ML-GGA-PBEsol gives Fe3AlTm (Cmcm) a ρ(300 K) of 35 μΩ-cm.
ML-r²SCAN predicts that Ca$_3$LaAu$_4$ (Im$\bar{3}$m) has a ρ(300 K) of 23 μΩ-cm.
ML-GGA-PBEsol gives Sc$_4$Ta$_9$Ru$_3$S$_6$ (P$\bar{6}$2m) a ρ(300 K) of 114 μΩ-cm.
ML-r²SCAN predicts that MnFeNi$_6$ (P$\bar{6}$m2) has a ρ(300 K) of 5 μΩ-cm.
ML-r²SCAN gives Sr$_3$Zn$_7$Ga$_4$ (C2/m) a ρ(300 K) of 39 μΩ-cm.
ML-r²SCAN predicts that CeRhGa (Pnma) has a ρ(300 K) of 99 μΩ-cm.
ML-r²SCAN predicts that Sc$_4$GaTe (P4/nmm) has a ρ(300 K) of 60 μΩ-cm.
ML-r²SCAN gives LaSiNi$_{11}$Ge (P$\bar{3}$m1) a ρ(300 K) of 34 μΩ-cm.